Estimates, from a fitted model

Columns: ML-estimated band gap E_g [eV]; ML-estimated high-frequency relative permittivity; ML-estimated Young's modulus [GPa]
P2S5, 3.08 4.79 21.1
BaCo2Se2.88S0.12, 0.56 8.1 53
La3SiAg0.95Cu0.05Se7 (#173), 2.16 6.9 74
Li4.37In0.89Si0.12Ge0.12Se4 (#164), 2.65 4.84 42.3
EuSrGeS4, 2.34 4.83 54
Sn2SbS1.75Se0.25I3, 1.58 8.6 24.6
Mg0.877Zn0.123Te, 3.18 5.2 35.1
Na5Li2Ge2IO11, 3.95 2.65 78
K2GeAu2S3.95Se0.05, 2.83 5.0 23.6
tin(IV) sulfite (Sn(SO3)2), 4.75 3.15 29.4
Ba3Ta2HgO9, 3.70 4.55 146
K2PdI6, 1.11 6.3 13.4
In0.12Al1.88O3 (#12), 6.86 2.99 298
Ag3AsS2.85O0.15, 2.05 7.2 20.7
TiSO, 1.18 9.4 118
EuHfS3 (#62), 1.22 8.1 94
LiGaTe3O8, 4.02 4.09 68
Ba2GdGa0.06In0.94Se5, 2.25 6.1 55
KBiTe2, 0.58 12.2 39.7
SnZr0.29Ti0.71Se3, 0.68 13.6 46.2
Ag0.2Tl1.8Te3, 0.46 19.3 30.0
RhSe6Cl3, 1.52 7.1 28.0
Au0.98Ag0.02Se, 0.75 12.6 34.4
NaInS0.49Se1.51, 2.64 6.0 55
Co0.25Ru2Pd0.75O6, 0.16 14.1 200
K5SnP3, 1.21 5.8 26.7
TiO1.2S0.8 (#14), 1.46 8.6 134
SiBi0.2Sb1.8Te4, 0.43 37.1 47.6
Ag4B9Se9 (#14), 2.15 6.8 43.5
Ca2SmInSe5, 2.21 6.4 61
CsGd9(Hg2S9)2, 2.19 6.2 62
As4Ru2O11, 1.59 4.73 75